At the ML-r²SCAN+rVV10 level, amorphous Al0.61Si0.28Ti0.11O1.695 (remark: a learned potential made the glass) shows an energy of formation from the elements of -3.13 eV/atom.

According to ML-HSE06, Fe on Sn's site in Mg2Sn2SbP3 (space group C2) (remark: further charges may be stable) has a (+1/0) defect level above the top of the valence band of 0.01 eV.

According to ML-r²SCAN+rVV10, amorphous H24Si13Zr63 (mass density 2.309 g cm⁻³) (remark: a learned potential made the glass) has an E of 108 GPa.

At the ML-r²SCAN+rVV10 level, a monoclinic TaAs2(100)/orthorhombic antiperovskite Ba3GeO(010) stack (remark: this method failed a lab check) shows a separation work of 1.40 J/m^2.

According to ML-r2SCAN, Zn2RhIrGa (space group Pmc21) has a bulk modulus B0 of 180 GPa.

At the ML-r²SCAN+rVV10 level, amorphous In0.9Al0.06Ge0.04O1.52 (remark: a learned potential made the glass) shows an energy of formation from the elements of -1.86 eV/atom.

At the ML-r2SCAN level, orthorhombic Cu5Ni2Pd12Rh (space group Immm) shows an ωp of 4.25 eV.

According to ML-r²SCAN+U, trigonal Co5O8 (space group P-3m1) has a G-modulus of 67 GPa.

According to ML-r²SCAN+U, SnV2O6 (space group Pm) (remark: without LO-TO splitting) has a maximum zone-center phonon frequency (no LO-TO splitting) of 814 cm⁻¹.

At the ML-r2SCAN level, the YIn3–diamond(111) interface shows an areal energy density of the interface of 3.14 J/m^2.

According to ML-r2SCAN, the (010) surface of orthorhombic AlTeBr (space group Pnma) has an IP of 6.59 eV.

According to ML-r2SCAN, CoHf3Al8N12 (space group P3m1) has a bulk modulus B0 of 210 GPa.

At the ML-HSE06 level, Rb2MnTeO6 (space group P63mc) shows an ion-clamped dielectric constant of 3.57.

At the ML-r²SCAN+rVV10 level, a cubic AlP(111)A/half-Heusler ZrCoBi(100) stack (remark: this method failed a lab check) shows a separation work of 2.29 J/m^2.

At the ML-r2SCAN level, crystalline Ru3Pd on amorphous HfO2 with 7 O/nm² between them (remark: a learned potential made the glass; this method failed a lab check) shows an EWF of 5.78 eV.

According to ML-r²SCAN+rVV10, V(110) on N-ended Ta2N(0001) (ε-Fe2N structure) (remark: this method failed a lab check) has an ideal work of separation (W_sep) of 5.45 J/m^2.

At the ML-r²SCAN+rVV10 level, Pd(001) bonded to ZnF2(110) (remark: this method failed a lab check) shows an ideal work of separation (W_sep) of 0.78 J/m^2.

According to ML-r²SCAN with hybrid band edges, an amorphous Ba2P2O7 gate dielectric on SiGe (remark: a learned potential made the glass; this method failed a lab check) has an electron tunneling barrier of 2.98 eV.

According to ML-DD-RSH-CAM, Ga_Zn in cubic double perovskite Sr2ZnMoO6 (remark: further charges may be stable) has a (+1/0) defect level above the top of the valence band of 3.85 eV.

According to ML-r2SCAN, cubic LiZrIrGe (space group F-43m) has a hole effective mass of 0.73 m0.

According to ML-r²SCAN+rVV10, a stack of two InGeS monolayers (remark: this method failed a lab check) has an interfacial work of separation of 0.258 J/m^2.

According to ML-r2SCAN, the (100) surface of cubic PaCu3 (space group Pm-3m) has a γ_surf of 1.51 J/m^2.

According to ML-r2SCAN, the (110) surface of monoclinic sodium aluminum tungstate (NaAlW2O8) (space group C2/c) has a γ_surf of 0.47 J/m^2.

According to ML-r2SCAN, amorphous Si0.6Ta0.28Y0.12O2.08 (remark: a learned potential made the glass) has a form. energy of -3.02 eV/atom.